Estimates, from a fitted model

Each compound, then its ML-estimated energy gap [electronvolts]
Zr0.27P0.76Se2: 1.7
Cu1.91Ni0.09O: 2.4
CaY2Te4 [Pnma, orthorhombic]: 1.5
Cd0.66Be0.34Te: 2.3
NaScCdO3: 4.3
Cs2Fe2Bi6O13: 2.2
K2Ho2Sb2Se9: 1.4
InSb2Ti0.06Se3.94Br: 1.3